Estimated by a model fitted to DFT

TaSi₂(0001) [P6₄22] deposited on SnS₂(0001) [P3̄m1] by estimated r2SCAN+rVV10 (remark: this method failed a lab check: work of separation) => work of separation 1.37 J/m²
La₂BiO₂(103) [I4/mmm] deposited on NbC(100) [Fm3̄m] by estimated r2SCAN+rVV10 => work of separation 1.21 J/m²